Machine-learning estimates, not calculations

| Crystal | Method | Remark | Work of separation [J/m²] |
|---|---|---|---|
| Zr₃GeO₈ (101) on a Ba₂ZnAs₂ (010) substrate | estimated r2SCAN+rVV10 | - | 1.25 |
| Pt₂B (0001) on a bcc W (110) substrate | estimated r2SCAN+rVV10 | - | 5.36 |
| Re (0001) on an InSb (111)A substrate | estimated r2SCAN+rVV10 | this method failed a lab check: work of separation | 2.2 |
| NbO (100) on an InAs (100) substrate | estimated r2SCAN+rVV10 | this method failed a lab check: work of separation | 3.06 |
| R-3m Pt2Te3(0001) on Fd-3m C(110) | estimated r2SCAN+rVV10 | this method failed a lab check: work of separation | 1.63 |
| Ti (0001) on a NaTmS₂ (0001) substrate | estimated r2SCAN+rVV10 | this method failed a lab check: work of separation | 1.36 |
| P63/mmc Ti2AlN(0001) on Pm-3m NdZn(111) | estimated r2SCAN+rVV10 | - | 3.27 |
| TiSi₂ (001) (Fddd) on a SmRh (111) substrate | estimated r2SCAN+rVV10 | - | 3.68 |
| Fe (110) bonded to Sr-ended SrZrO₃ (010) | estimated r2SCAN+rVV10 | this method failed a lab check: a work of adhesion's change between two substrates | 1.4 |
| Sb (0001) bonded to Ta₃N₅ (011) | estimated r2SCAN+rVV10 | this method failed its lab check | 0.48 |
| Na (110) on a LaCuO₃ (011̄2) substrate | estimated r2SCAN+rVV10 | - | 2.99 |
| Pa-3 PdSb2(111) on Pm-3m PdCu3(111) | estimated r2SCAN+rVV10 | - | 2.4 |
| Th (110) on a NdGa₂ (101̄2) substrate | estimated r2SCAN+rVV10 | - | 2.31 |
| Co₂MnGa (110) on a BeF₂ (101̄1) substrate | estimated r2SCAN+rVV10 | this method failed a lab check: work of separation | 0.6 |
| Cr₃Si (100) on a MoSi₂ (001) substrate | estimated r2SCAN+rVV10 | - | 4.29 |
| BaPd (010) on a MgTe (101̄0) substrate | estimated r2SCAN+rVV10 | this method failed a lab check: work of separation | 1 |